Estimated by a model fitted to DFT

{"compound": "β-Ga2O3", "system": "complex of Cl in place of one O atom and W at a Ga site", "method": "ML-HSE06", "binding energy (positive if they attract) (Cl_O(+1) + W_Ga(+3) → Cl_O–W_Ga(+4)) [eV]": -1.38}
{"compound": "zinc-blende GaAs", "space_group": "F-43m", "system": "As occupying one Ga site adjacent to K at an interstitial site", "method": "ML-HSE06", "remark": "shallow levels aren't counted", "(+2/+1) level measured from the valence band maximum [eV]": 0.25}
{"compound": "rutile SnO2", "space_group": "P42/mnm", "system": "Ag on Sn's site next to Si on Sn's site", "method": "ML-HSE06", "remark": "shallow levels aren't counted", "0/-1 level below the conduction band minimum [eV]": 1.76}
{"compound": "bixbyite Y2O3", "system": "P_O-Sn_Y complex", "method": "surrogate HSE06", "association energy for P_O(+5) + Sn_Y(+1) → P_O–Sn_Y(+6) [eV]": -0.26}
{"compound": "zinc-blende SiGe", "space_group": "F-43m", "system": "K on Ge's site next to vanadium (V, which isn't a vacancy) on Si's site, an ordered alloy", "method": "ML-HSE06 hybrid DFT", "remark": "shallow levels aren't counted", "(+1/0) CTL above the VBM [eV]": 0.19}
{"compound": "wurtzite ZnO", "space_group": "P63mc", "system": "1NN complex of the Sn_Zn substitutional defect with Te substituting for O", "method": "ML-HSE06", "binding energy (positive if they attract) (Fermi level at the conduction band's bottom) [eV]": 0.1}
{"compound": "ZrO2", "space_group": "P21/c", "system": "N on the O site paired with a O vacancy carrying total charge +3, monoclinic", "method": "ML-predicted r2SCAN", "migration barrier [eV]": 1.88}
{"compound": "4H-SiC", "system": "Li interstitial paired with P on the Si sublattice at nearest-neighbour distance", "method": "ML-HSE06", "binding energy, neutral complex from neutral partners [eV]": 1.04}
{"compound": "monoclinic HfO₂", "space_group": "P2₁/c", "system": "pair made of an Al-for-Hf substitution and the vanadium interstitial", "method": "ML-HSE", "remark": "shallow levels aren't counted", "transition level below conduction band (-1/-2) [eV]": 0.44}
{"compound": "argutite (GeO2)", "system": "complex of a F interstitial and a Na_i interstitial", "method": "ML-estimated HSE06", "remark": "shallow levels aren't counted", "E(+1/0) − E_VBM [eV]": 0.7}
{"compound": "bulk 2H-WS2", "system": "complex of the Cu interstitial and the Mo_W substitutional defect at nearest-neighbour separation", "method": "ML-HSE06", "binding energy for all-neutral constituents [eV]": 0}
{"compound": "hexagonal La2O3", "space_group": "P-3m1", "system": "Ga in place of one La atom next to Y in place of one La atom", "method": "estimated HSE06", "binding energy with pair and constituents neutral [eV]": 0.15}
{"compound": "c-Si", "system": "interstitial Cr beside a Se atom occupying a Si site", "method": "estimated HSE06", "neutral complex dissociation energy [eV]": 0.98}
{"compound": "Ge", "space_group": "Fd-3m", "system": "Cr migration by the interstitial mechanism, diamond-cubic, charge +3", "method": "ML-r2SCAN", "energy barrier for diffusion (excluding formation) [eV]": 0.96}
{"compound": "rutile TiO2", "system": "F_i-Fe_i pair", "method": "ML-estimated HSE06", "remark": "shallow levels aren't counted", "position of the 0/-1 level above the VBM [eV]": 3.17}
{"compound": "bixbyite In2O3", "system": "Ga interstitial, q = +3", "method": "ML-predicted HSE06", "long-range migration barrier [eV]": 1.01}
{"compound": "wurtzite GaN", "system": "S on N's site next to interstitial F", "method": "ML-estimated HSE06", "remark": "shallow levels aren't counted", "transition level above valence band (+2/0) [eV]": 0.26}
{"compound": "ZrSiO4", "space_group": "I41/amd", "system": "vacancy-mediated Cl_O (V_O partner) in the +1 charge state, zircon-type", "method": "ML-predicted r2SCAN", "migration barrier [eV]": 4.1}
{"compound": "wurtzite AlN", "space_group": "P63mc", "system": "one Si atom in place of a host N atom directly beside the Y-on-Al substitution", "method": "surrogate HSE06", "remark": "shallow levels aren't counted", "transition level above valence band (+2/+1) [eV]": 1.57}
{"compound": "sapphire (Al2O3)", "system": "nearest-neighbor pair of a H interstitial and Re in place of one Al atom", "method": "ML-estimated HSE06", "complex binding energy, Re_Al(+1) + H_i(+1) → Re_Al–H_i(+2) [eV]": -0.25}
{"compound": "diamond", "system": "Mn(i) [+3]", "method": "ML-predicted HSE06", "migration barrier [eV]": 2.19}
{"compound": "sinoite (Si2N2O)", "system": "complex of an Al_Si substitution and interstitial Co", "method": "estimated HSE06", "remark": "shallow levels aren't counted", "E(0/-1) − E_VBM [eV]": 5.64}
{"compound": "InGaZnO4", "space_group": "P2/m", "system": "complex of Se substituting for O and the Ca_Ga substitutional defect at nearest-neighbour separation, an ordered alloy", "method": "ML-HSE06", "Fermi-level-dependent binding energy at mid-gap [eV]": 0.02}
{"compound": "MgO", "space_group": "Fm-3m", "system": "diffusing I interstitials, q = +1, rock-salt", "method": "surrogate HSE06", "migration energy [eV]": 1.8}